compound	symmetry	theory	lowest plasmon frequency [eV]
Hf₄TiN₃	P6₃/mmc	ML-r2SCAN	17.0
Ca₃Y₃Se	C2/m	ML-r2SCAN	11.0
SrMgPdSn₂	P4/nmm	ML-r2SCAN	12.1
MgHf₄CrC₂	P6̄m2	ML-r2SCAN	16.6